Crystal	Space group	Method	Static k value
Sr₆Al₃FeTe₂O₁₈	P6₃mc	ML-r2SCAN+U and HSE06	16.6